These calculated values have been blurred a little, so none is exact

compound & symmetry & case & theory & remark & result \\
\hline
AlN & P63mc & As migration by the vacancy mechanism, wurtzite, on N's site, paired with a vacancy of N, charge +1 & approximate r²SCAN & - & migration energy in the (0 0 1) plane 4.46 eV \\
zircon-type ZrSiO$_{4}$ & I4$_{1}$/amd & Fe diffusing interstitially, charge state +3, unpaired electrons: 5 & approximate r²SCAN & - & energy barrier for migration along [0 0 1] 0.39 eV \\
zinc-blende indium phosphide & F$\bar{4}$3m & vacancy-assisted diffusion of substitutional Hf on In sites, charge state -2 & approximate HSE & - & migration energy (E$_{m}$) for three-dimensional transport 2.14 eV \\
tetragonal strontium titanate & I4/mcm & Mn diffusing interstitially, charge state +2, unpaired electrons: 3 & approximate r²SCAN & If the spin changes on the way, to 5 unpaired electrons, the barrier in r2SCAN in the smaller cell could be as low as 1.53 eV & migration energy (E$_{m}$) for three-dimensional transport 1.7 eV \\
tetragonal zirconia & P4$_{2}$/nmc & Zn diffusing interstitially, charge state +2 & approximate r²SCAN & r2SCAN's barrier changed by +0.35 eV from the smaller supercell to the larger, so it may not be converged in the cell's size; With this defect the whole of the smaller supercell can distort from the tetragonal structure, and fall in r2SCAN by 0.3 eV; The lowest form's or the saddle's largest moves, in the smaller cell and then in HSE06, add up to over 0.8 Å, so HSE06's value is less sure & migration energy (E$_{m}$) for three-dimensional transport 2.85 eV \\
zircon-type hafnium silicate & I4$_{1}$/amd & Mn diffusing interstitially, charge state +3, unpaired electrons: 4 & approximate HSE & - & energy barrier for migration along [0 0 1] 0.8 eV \\
bulk 2H-tungsten diselenide & P6$_{3}$/mmc & Au diffusing interstitially, charge state +1 & approximate r²SCAN & r2SCAN's barrier changed by -0.12 eV from the smaller supercell to the larger, so it may not be converged in the cell's size & migration energy in the (0 0 1) plane 0.18 eV \\
rutile titanium dioxide & P4$_{2}$/mnm & vacancy-assisted diffusion of substitutional C on O sites, charge state 0 & approximate r²SCAN & The test that the top is a first-order saddle didn't settle & migration energy (E$_{m}$) for three-dimensional transport 1.65 eV \\
α-quartz silica & P3$_{2}$21 & Pt diffusing interstitially, charge state +2 & approximate r²SCAN & - & energy barrier for migration along [0 0 1] 0.62 eV \\
zinc-blende boron nitride & F$\bar{4}$3m & vacancy-assisted diffusion of substitutional F on N sites, charge state +3 & approximate r²SCAN & The guest and the vacancy have formal charges of one sign, so they may repel, and be kept together only by the definition & migration energy (E$_{m}$) for three-dimensional transport 5.64 eV \\
Al2O3 & C2/m & Sn migration by the interstitial mechanism, θ-phase, charge +4 & approximate r²SCAN & r2SCAN's barrier changed by +0.51 eV from the smaller supercell to the larger, so it may not be converged in the cell's size; In r2SCAN a form with the displaced host atom further from the guest, or the host further rearranged, lies up to 0.4 eV below the lowest compact form; The r2SCAN search in 100 sites also met a path whose top is at only about 1.6 eV & energy barrier for migration along [0 0 1] 2.32 eV \\
zinc-blende ZnS & F$\bar{4}$3m & vacancy-assisted diffusion of substitutional Mg on Zn sites, charge state -2 & approximate r²SCAN & - & migration energy (E$_{m}$) for three-dimensional transport 1.27 eV \\
4H-silicon carbide & P6$_{3}$mc & vacancy-assisted diffusion of substitutional Sb on Si sites, charge state -2, unpaired electrons: 1 & approximate r²SCAN & - & E$_{m}$ (along [1 2 0] and possibly other directions) 3.36 eV \\
bixbyite yttrium oxide & Ia$\bar{3}$ & Au diffusing interstitially, charge state +1 & approximate HSE & - & migration energy (E$_{m}$) for three-dimensional transport 0.48 eV \\
fcc nickel & Fm$\bar{3}$m & vacancy-assisted diffusion of substitutional Mn on Ni sites & approximate r²SCAN & - & migration energy (E$_{m}$) for three-dimensional transport 1.55 eV \\
rhombohedral lithium tantalate & R3c & Cl diffusing interstitially, charge state +1 & approximate r²SCAN & - & migration energy (E$_{m}$) for three-dimensional transport 0.72 eV \\
monoclinic hafnium oxide & P2$_{1}$/c & vacancy-assisted diffusion of substitutional N on O sites, charge state -1 & approximate HSE & - & energy barrier for migration along [0 1 0] 3.46 eV \\
Cu2O & Pn-3m & Ar migration by the interstitial mechanism, cuprite, charge 0 & approximate HSE & - & migration energy (E$_{m}$) for three-dimensional transport 0.2 eV \\
zinc-blende gallium arsenide & F$\bar{4}$3m & Al diffusing interstitially, charge state +3 & approximate r²SCAN & - & migration energy (E$_{m}$) for three-dimensional transport 0.79 eV \\
bixbyite indium oxide & Ia$\bar{3}$ & Ru diffusing interstitially, charge state +4, unpaired electrons: 2 & approximate r²SCAN & The lowest form's or the saddle's largest moves, in the smaller cell and then in HSE06, add up to over 0.8 Å, so HSE06's value is less sure & migration energy (E$_{m}$) for three-dimensional transport 1.78 eV \\
ordered crystalline IGZO & P2/m & F diffusing interstitially, charge state -1 & approximate HSE & - & energy barrier for migration along [0 1 0] 0.92 eV \\
diamond-cubic silicon & Fd$\bar{3}$m & As diffusing interstitially, charge state +1 & approximate r²SCAN & In r2SCAN a form with the displaced host atom further from the guest, or the host further rearranged, lies up to 0.1 eV below the lowest compact form & migration energy (E$_{m}$) for three-dimensional transport 0.32 eV \\
β-silicon nitride & P6$_{3}$/m & Sn diffusing interstitially, charge state +2 & approximate r²SCAN & - & energy barrier for migration along [0 0 1] 0.07 eV \\
α-quartz germanium dioxide & P3$_{1}$21 & N diffusing interstitially, charge state -1 & approximate r²SCAN & - & migration energy (E$_{m}$) for three-dimensional transport 1.85 eV \\
β-gallium oxide & C2/m & vacancy-assisted diffusion of substitutional Be on Ga sites, charge state -4 & approximate r²SCAN & The guest and the vacancy have formal charges of one sign, so they may repel, and be kept together only by the definition & energy barrier for migration along [0 0 1] 1.89 eV \\
rock-salt magnesium oxide & Fm$\bar{3}$m & vacancy-assisted diffusion of substitutional C on O sites, charge state -2 & approximate r²SCAN & - & migration energy (E$_{m}$) for three-dimensional transport 5.37 eV \\
wurtzite beryllium oxide & P6$_{3}$mc & F diffusing interstitially, charge state +1 & approximate r²SCAN & At the highest saddle the closed shell isn't the lowest electronic state & migration energy (E$_{m}$) for three-dimensional transport 2.23 eV \\
wurtzite zinc oxide & P6$_{3}$mc & vacancy-assisted diffusion of substitutional Ca on Zn sites, charge state -2 & approximate r²SCAN & - & migration energy in the (0 0 1) plane 0.87 eV \\
Ge & Fd-3m & W migration by the interstitial mechanism, diamond-cubic, charge 0 & approximate r²SCAN & At the highest saddle the closed shell isn't the lowest electronic state; If the spin changes on the way, to 2 unpaired electrons, the barrier in r2SCAN in the smaller cell could be as low as 0.76 eV; If the spin changes on the way, to 4 unpaired electrons, the barrier in r2SCAN in the smaller cell could be as low as 0.84 eV & migration energy (E$_{m}$) for three-dimensional transport 1.24 eV \\